Task: estimate the ML-HSE06 hybrid DFT result for the Se self-interstitial in CdSe in P6_3mc (remark: further charges may be stable).
Answer: transition level ε(0/+1) measured from the VBM 0.38 eV

Task: estimate the ML-r²SCAN with HSE06 band edges result for S substituting for F in ClFSr in P4/nmm (remark: further charges may be stable).
Answer: transition level ε(0/+1) measured from the VBM 2.61 eV

Q: What does ML-r²SCAN with HSE06 band edges give for interstitial Li in Mg3P2 in Ia-3 (remark: further charges may be stable)?
A: The transition level ε(0/+1) measured from the VBM is 2.24 eV.

Task: estimate the ML-r²SCAN with HSE06 band edges result for the Mg self-interstitial in LiNbO3-type MgO3Si (remark: further charges may be stable).
Answer: transition level ε(0/+1) measured from the VBM 6.78 eV

Task: estimate the ML-HSE06 hybrid DFT result for interstitial H in TiP2O7 in C2/c (remark: further charges may be stable).
Answer: transition level ε(0/+1) measured from the VBM 3.69 eV

Task: estimate the ML-HSE06 hybrid DFT result for Ru substituting for Mg in CuGaMg2Se4 in I-42m (remark: further charges may be stable).
Answer: transition level ε(0/+1) measured from the VBM 0.67 eV

Q: What does ML-DD-RSH-CAM give for Si substituting for N in N4Sn3 in Fd-3m (remark: further charges may be stable)?
A: The transition level ε(0/+1) measured from the VBM is 1.73 eV.

Q: What does ML-HSE06 hybrid DFT give for H at an interstitial site in Au2O10Se3 in Cmc2_1 (remark: further charges may be stable)?
A: The transition level ε(0/+1) measured from the VBM is 2.27 eV.

Task: estimate the ML-HSE06 hybrid DFT result for Ga on Ge's site in GeSiS4 in I-4 (remark: further charges may be stable).
Answer: transition level ε(0/+1) measured from the VBM 0.38 eV

Task: estimate the ML-r²SCAN with HSE06 band edges result for the Sr self-interstitial in Se8Sr3Ta2 in Pbam (remark: further charges may be stable).
Answer: transition level ε(0/+1) measured from the VBM 1.36 eV

Task: estimate the ML-HSE06 hybrid DFT result for a N-on-Al antisite defect in AlBN2 in I-42d (remark: further charges may be stable).
Answer: transition level ε(0/+1) measured from the VBM 2.42 eV

Task: estimate the ML-HSE06 hybrid DFT result for Cr substituting for U in NaPdS3U in Cmcm (remark: further charges may be stable).
Answer: transition level ε(0/+1) measured from the VBM 0.03 eV

Task: estimate the ML-HSE06 hybrid DFT result for the O self-interstitial in NNa3O3W in Pmn2_1 (remark: further charges may be stable).
Answer: transition level ε(0/+1) measured from the VBM 0.68 eV

Q: What does ML-DD-RSH-CAM give for Se on Al's site in CuAlSe2 in P-4m2 (remark: further charges may be stable)?
A: The transition level ε(0/+1) measured from the VBM is 0.52 eV.

Q: What does ML-r²SCAN with HSE06 band edges give for an O-on-F antisite defect in AlBF2O3Sr in P-62c (remark: further charges may be stable)?
A: The transition level ε(0/+1) measured from the VBM is 1.47 eV.

Task: estimate the ML-DD-RSH-CAM result for As substituting for Se in BaSe2 in C2/c (remark: further charges may be stable).
Answer: transition level ε(0/+1) measured from the VBM 0.53 eV